Estimated by a model fitted to DFT

zinc-blende indium phosphide in F-43m, #216, pair made of a beryllium dopant on an indium site and chromium in an interstitial position by ML-hybrid DFT (HSE06) (remark: shallow levels aren't counted) -> (+/0) defect level above the top of the valence band 0.8 eV
monoclinic HfO2 in P21/c, Ba on Hf's site next to interstitial Co by estimated hybrid DFT (HSE06) (remark: shallow levels aren't counted) -> (-/2-) defect level above the top of the valence band 4.52 eV
TaC in Fm-3m, Al migration by the vacancy mechanism, rock-salt, on C's site, paired with a vacancy of C by ML-predicted DFT (r2SCAN) -> migration barrier 5.7 eV
wurtzite zinc oxide in P63mc, #186, pair made of a copper dopant on a zinc site and a lanthanum dopant on a zinc site by ML-hybrid DFT (HSE06) (remark: shallow levels aren't counted) -> (+/0) defect level above the top of the valence band 2.23 eV
BN in F-43m, Na on B's site next to Sc on B's site by ML-predicted hybrid DFT (HSE06) -> binding energy E_b (Fermi level in the middle of the gap, positive = bound) 0.26 eV
4H-silicon carbide, Ru_{i} migration, q=+1 by estimated DFT (r2SCAN) -> migration barrier 2.31 eV
CuAu-I ordered In0.5Ga0.5As in P-4m2, #115, pair made of a barium dopant on a gallium site and fluorine in an interstitial position, an ordered alloy by estimated hybrid DFT (HSE06) (remark: shallow levels aren't counted) -> (-/2-) defect level above the top of the valence band 0.62 eV
rock-salt magnesium oxide, pair made of a boron dopant on a magnesium site and a germanium dopant on a magnesium site by ML-predicted hybrid DFT (HSE06) -> binding energy E_b (Fermi level at the valence band maximum, positive = bound) 0.15 eV
wurtzite gallium nitride, pair made of a silicon dopant on a gallium site and chromium in an interstitial position by estimated hybrid DFT (HSE06) -> binding energy E_b ((Si_{Ga}-Cr_{i})^3+ formed from Si_{Ga}^+ + Cr_{i}^2+, positive = bound) -0.96 eV
2H-molybdenum disulphide, pair made of a nickel dopant on a molybdenum site and beryllium in an interstitial position by ML-estimated hybrid DFT (HSE06) -> binding energy E_b (Fermi level in the middle of the gap, positive = bound) 1.79 eV
alpha-quartz silica, pair made of a magnesium dopant on a silicon site and nitrogen in an interstitial position by ML-estimated hybrid DFT (HSE06) -> binding energy E_b ((Mg_{Si}-N_{i})^2- formed from Mg_{Si}^2- + N_{i}^0, positive = bound) 0.44 eV
anatase titanium dioxide, migration of the F_{O}–Vac_{O} pair, q=+3 by surrogate DFT (r2SCAN) -> migration barrier 1.25 eV
cubic indium(III) oxide, pair made of a phosphorus dopant on an oxygen site and an antimony dopant on an indium site by ML-hybrid DFT (HSE06) (remark: shallow levels aren't counted) -> (5+/3+) defect level above the top of the valence band 1.1 eV
diamond-cubic germanium, Hf_{i} migration, q=+1 by ML-predicted hybrid DFT (HSE06) -> migration barrier 1.94 eV
monoclinic ZrO2 in P21/c, Ag on Zr's site next to Sb on Zr's site by ML-predicted hybrid DFT (HSE06) -> binding energy E_b ((Ag_{Zr}-Sb_{Zr})^2- formed from Ag_{Zr}^3- + Sb_{Zr}^+, positive = bound) 0.81 eV
α-aluminum oxide, pair made of a molybdenum dopant on an aluminum site and an yttrium dopant on an aluminum site by surrogate hybrid DFT (HSE06) (remark: shallow levels aren't counted) -> (2-/3-) defect level above the top of the valence band 8.04 eV